crystal, space group, method, transverse speed of sound [km s⁻¹]
MnRh5Al4, #123, ML-r2SCAN, 3.71